Task: estimate the ML model of a dielectric-dependent hybrid + spin-orbit coupling result for the β-AlGaO₃/β-In₀.₂₅Al₀.₇₅GaO₃ interface on a (001) β-Al₀.₇₅Ga₁.₂₅O₃ substrate (remark: this method failed a lab check).
Answer: valence band discontinuity ΔEv (positive if higher in β-AlGaO₃) -0.13 eV

Task: estimate the ML model of a dielectric-dependent hybrid + spin-orbit coupling result for β-Al1.25In0.25Ga0.5O3/β-Al1.25Ga0.75O3 on β-Al0.5In0.25Ga1.25O3(001) (remark: this method failed a lab check).
Answer: valence band discontinuity ΔEv (positive if higher in β-Al₁.₂₅In₀.₂₅Ga₀.₅O₃) -0.01 eV

Task: estimate the ML model of a dielectric-dependent hybrid + spin-orbit coupling result for the β-Ga₁.₂₅Al₀.₇₅O₃/β-AlGaO₃ interface on a (−201) β-Al₀.₅In₀.₂₅Ga₁.₂₅O₃ substrate (remark: this method failed a lab check).
Answer: valence band discontinuity ΔEv (positive if higher in β-Al₀.₇₅Ga₁.₂₅O₃) 0.07 eV

Task: estimate the ML model of a dielectric-dependent hybrid + spin-orbit coupling result for β-Al1.25In0.5Ga0.25O3/β-Al0.5In0.5GaO3 on β-Al0.5In0.5GaO3(001) (remark: this method failed a lab check).
Answer: valence band discontinuity ΔEv (positive if higher in β-Al₁.₂₅In₀.₅Ga₀.₂₅O₃) -0.35 eV

Task: estimate the ML model of a dielectric-dependent hybrid + spin-orbit coupling result for the potassium niobate/bismuth indate interface on a (001) NaNbO₃ substrate (remark: this method failed a lab check).
Answer: valence band discontinuity ΔEv (positive if higher in KNbO₃) -0.91 eV

Q: What does an ML model of a dielectric-dependent hybrid + spin-orbit coupling give for the CaTi₀.₂₅Zr₀.₇₅O₃/LaIn₀.₂₅Al₀.₇₅O₃ interface on a (001) LaGaO₃ substrate (remark: this method failed a lab check)?
A: The valence band discontinuity ΔEv (positive if higher in CaZr₀.₇₅Ti₀.₂₅O₃) is -0.13 eV.

Task: estimate the ML model of a dielectric-dependent hybrid + spin-orbit coupling result for β-Al1.5Ga0.5O3/β-In0.25Ga1.75O3 on β-Ga2O3(001) (remark: this method failed a lab check).
Answer: valence band discontinuity ΔEv (positive if higher in β-Al₁.₅Ga₀.₅O₃) -0.28 eV

Task: estimate the ML model of a dielectric-dependent hybrid + spin-orbit coupling result for the Ag₀.₅K₀.₅NbO₃/Pb₀.₅Sr₀.₅TiO₃ interface on a (001) YScO₃ substrate (remark: this method failed a lab check).
Answer: valence band discontinuity ΔEv (positive if higher in K₀.₅Ag₀.₅NbO₃) -0.63 eV

Q: What does an ML model of a dielectric-dependent hybrid + spin-orbit coupling give for the potassium metaantimonate/lanthanum gallate interface on a (001) LSAT substrate (remark: this method failed a lab check)?
A: The valence band discontinuity ΔEv (positive if higher in KSbO₃) is -0.46 eV.

Q: What does an ML model of a dielectric-dependent hybrid + spin-orbit coupling give for the KSb₀.₅Nb₀.₅O₃/sodium antimonate interface on a (001) SrHf₀.₅Sn₀.₅O₃ substrate (remark: this method failed a lab check)?
A: The valence band discontinuity ΔEv (positive if higher in KNb₀.₅Sb₀.₅O₃) is 0.21 eV.

Task: estimate the ML model of a dielectric-dependent hybrid + spin-orbit coupling result for the silver tantalate/Sr₀.₅Pb₀.₅Sn₀.₇₅Ti₀.₂₅O₃ interface on a (001) K₀.₅Ag₀.₅NbO₃ substrate (remark: this method failed a lab check).
Answer: valence band discontinuity ΔEv (positive if higher in AgTaO₃) -0.17 eV

Q: What does an ML model of a dielectric-dependent hybrid + spin-orbit coupling give for the bismuth scandate/sodium niobate interface on a (001) Sr₀.₅Ca₀.₅TiO₃ substrate (remark: this method failed a lab check)?
A: The valence band discontinuity ΔEv (positive if higher in BiScO₃) is 1.12 eV.

Q: What does an ML model of a dielectric-dependent hybrid + spin-orbit coupling give for PbHf0.25Ti0.75O3/SrSnO3 on Sr0.5Pb0.5SnO3(001) (remark: this method failed a lab check)?
A: The valence band discontinuity ΔEv (positive if higher in PbHf₀.₂₅Ti₀.₇₅O₃) is 1.57 eV.

Task: estimate the ML model of a dielectric-dependent hybrid + spin-orbit coupling result for the PbTi₀.₂₅Hf₀.₇₅O₃/potassium niobate interface on a (001) BaHf₀.₇₅Ti₀.₂₅O₃ substrate (remark: this method failed a lab check).
Answer: valence band discontinuity ΔEv (positive if higher in PbHf₀.₇₅Ti₀.₂₅O₃) 0.50 eV

Q: What does an ML model of a dielectric-dependent hybrid + spin-orbit coupling give for the barium titanate/Sr₀.₅Pb₀.₅Zr₀.₂₅Sn₀.₇₅O₃ interface on a (001) BaSn₀.₂₅Ti₀.₇₅O₃ substrate (remark: this method failed a lab check)?
A: The valence band discontinuity ΔEv (positive if higher in BaTiO₃) is -0.27 eV.

Task: estimate the ML model of a dielectric-dependent hybrid + spin-orbit coupling result for La0.5Bi0.5Ga0.5In0.5O3/AgTa0.25Nb0.75O3 on Y0.5Bi0.5Ga0.25Lu0.75O3(001) (remark: this method failed a lab check).
Answer: valence band discontinuity ΔEv (positive if higher in La₀.₅Bi₀.₅Ga₀.₅In₀.₅O₃) -0.16 eV

Q: What does an ML model of a dielectric-dependent hybrid + spin-orbit coupling give for the BiAlO₃/PbTi₀.₇₅Sn₀.₂₅O₃ interface on a (001) NdGaO₃ substrate (remark: this method failed a lab check)?
A: The valence band discontinuity ΔEv (positive if higher in BiAlO₃) is -0.46 eV.

Task: estimate the ML model of a dielectric-dependent hybrid + spin-orbit coupling result for the potassium niobate/Ca₀.₅Sr₀.₅ZrO₃ interface on a (001) Ca₀.₅Pb₀.₅HfO₃ substrate (remark: this method failed a lab check).
Answer: valence band discontinuity ΔEv (positive if higher in KNbO₃) 0.68 eV

Q: What does an ML model of a dielectric-dependent hybrid + spin-orbit coupling give for the β-Al₀.₇₅In₀.₅Ga₀.₇₅O₃/β-Al₀.₂₅In₀.₂₅Ga₁.₅O₃ interface on a (010) β-Al₁.₅Ga₀.₅O₃ substrate (remark: this method failed a lab check)?
A: The valence band discontinuity ΔEv (positive if higher in β-Al₀.₇₅In₀.₅Ga₀.₇₅O₃) is 0.07 eV.

Task: estimate the ML model of a dielectric-dependent hybrid + spin-orbit coupling result for the lead metastannate/potassium tantalate interface on a (001) SrTiO₃ substrate (remark: this method failed a lab check).
Answer: valence band discontinuity ΔEv (positive if higher in PbSnO₃) 0.75 eV

Task: estimate the ML model of a dielectric-dependent hybrid + spin-orbit coupling result for the Pb₀.₅Ca₀.₅HfO₃/sodium antimonate interface on a (001) Ba₀.₅Pb₀.₅TiO₃ substrate (remark: this method failed a lab check).
Answer: valence band discontinuity ΔEv (positive if higher in Ca₀.₅Pb₀.₅HfO₃) 1.69 eV

Q: What does an ML model of a dielectric-dependent hybrid + spin-orbit coupling give for the Ca₀.₅Sr₀.₅TiO₃/Sr₀.₅Ba₀.₅TiO₃ interface on a (001) LaAl₀.₇₅Ga₀.₂₅O₃ substrate (remark: this method failed a lab check)?
A: The valence band discontinuity ΔEv (positive if higher in Sr₀.₅Ca₀.₅TiO₃) is -0.19 eV.

Q: What does an ML model of a dielectric-dependent hybrid + spin-orbit coupling give for β-AlIn0.25Ga0.75O3/β-Al1.5Ga0.5O3 on β-AlGaO3(010) (remark: this method failed a lab check)?
A: The valence band discontinuity ΔEv (positive if higher in β-AlIn₀.₂₅Ga₀.₇₅O₃) is 0.09 eV.

Q: What does an ML model of a dielectric-dependent hybrid + spin-orbit coupling give for the Pb₀.₅Ba₀.₅ZrO₃/LaLu₀.₇₅Al₀.₂₅O₃ interface on a (001) SrSnO₃ substrate (remark: this method failed a lab check)?
A: The valence band discontinuity ΔEv (positive if higher in Ba₀.₅Pb₀.₅ZrO₃) is 0.07 eV.